Wherever a method is named below, the value is a machine-learned estimate of what it would give, not a calculation or measurement. Some random noise has been added.

With the surrogate HSE06 functional, the neutral binding energy (referenced to the two isolated neutral defects, positive if pairing is favoured) for a complex of an extra Hf atom between lattice sites and a substitutional Pd atom at nearest-neighbour separation in silicon works out to 2.2 eV.
For a layer of Au(111) on a substrate of zinc blende-type SiC(110) with C at a dose of 6.4e14 cm^-2 sandwiched between them (remark: this method failed its lab check), we find the surrogate r2SCAN+rVV10 relaxed adhesion energy (work per area to split the interface, minimized over which surface keeps the impurity) to be 1.2 J/m².
In the case of the LaGe (relaxed from COD 7222537)/Si(110) interface with a single B atom replacing Si (remark: an idealized interface), the interface segregation energy from surrogate r2SCAN is about -1.1 eV.
The surrogate r2SCAN+rVV10 work of separation (relaxed separated slabs minus the joined interface, per unit area, with the impurity on its preferred side) for W(110) on Sr-ended cubic perovskite-type SrVO3(001) with 1.4e15 Cl atoms per square centimetre where the two meet (remark: this method has passed no lab check, and failed one on pairs that react) is 2.0 J/m2.
The short answer is that the surrogate r2SCAN segregation energy (final minus initial energy as the dopant leaves the semiconductor interior for the best interface site) for an interstitial Ni atom at the interface between Y2In and Si(001) (remark: an idealized interface) is -1.25 eV.
For the minimum segregation energy (interface minus semiconductor interior, at the most favourable site) of a substitutional Al atom at the boundary between SiGe(001) and a film of Hf2Ga (remark: an idealized interface), surrogate r2SCAN yields about -0.6 eV.
Note that the surrogate r2SCAN dopant segregation energy (best interface site relative to the semiconductor interior, negative if the interface is preferred) for the Se_Ge substitutional defect where Sc meets Ge(111) (remark: an idealized interface) is -3.2 eV.
Method: surrogate HSE06; property: pair binding strength (energy by which the neutral pair lies below its separate neutral constituents); structure: silicon with Hf on a host lattice site sitting right next to interstitial Ti; value: 1.1 eV.
The pairwise binding energy that surrogate HSE06 assigns to the 1NN complex of the V_Cd defect with Sr occupying one Cd site in CdTe (F-43m) (remark: all defects neutral) is 0.0 eV.
